Surrogate-model predictions

Q: What does ML-predicted HSE06 give for O on Hf's site next to W on Hf's site in monoclinic HfO2?
A: The stabilization energy of the pair in O_Hf(-4) + W_Hf(0) → O_Hf–W_Hf(-4) is 0.9 eV.